Estimated by a model fitted to DFT

| compound | method | remark | work of separation [J/m²] |
|---|---|---|---|
| PaN(100) (Fm-3m)/AlAs(100) (F-43m) junction | ML-r²SCAN+rVV10 | this method failed a lab check: work of separation | 1.79 |